ML-r2SCAN+rVV10 predicts that Cmcm HfGe2(010) on Fd-3m LuIr2(111) has a ΔΦ (HfGe2 relative to LuIr2) of 0.59 eV.

ML-r2SCAN+rVV10 gives WSi2P2 (P6_3/mmc) a vibrational Helmholtz free energy at 50 K of 56.5 meV per atom.

ML-r²SCAN gives W4RhPdGa2 (R-3m) an Im(ε) at 633 nm of 26.9.

ML-r2SCAN+rVV10 gives KNb2Te6Pd3 (C2/m) a reflectance at the dip of 37.5 %.